| Crystal | Space group | Method | Reflectance (450 nm) [%] |
|---|---|---|---|
| CaLaRh5Ga2 | P4/mmm | ML-DFT-r2SCAN | 51.2 |